ML estimates (not first-principles results):

Compound; Symmetry; Case; Theory; Result
Sr2UCl8; I4/mmm; -; ML-r2SCAN+U; electron density of states mass 10 m_e
SrY3GaSnAs4; Cmmm, no. 65; -; ML-DFT-r2SCAN; wavelength (dip in reflectance) 550 nm
Y3Cd6Ga9Co2Au2; Immm, no. 71; -; ML-DFT-r2SCAN; resistivity times mean free path 25 ×10⁻¹⁶ Ω m²
Fe8P4S5O15; P4_122, no. 91; -; ML-r2SCAN+U; estimated least direct gap 2.0 eV
RbLaTl3CdBr11; P312; -; ML-DFT-r2SCAN; r2SCAN gap without the coupling 1.9 eV
HoTa2Yb; Cmcm, no. 63; -; ML-DFT-r2SCAN; states at Fermi level with spin-orbit coupling 1.5 per eV per atom
RbReO4 (rubidium perrhenate); Pnma, no. 62; -; ML-DFT-r2SCAN; birefringence 0.01
GdTaO4; P21/c; at 300 K; ML-DFT-r2SCAN; isochoric heat capacity 2.5 MJ/(m³ K)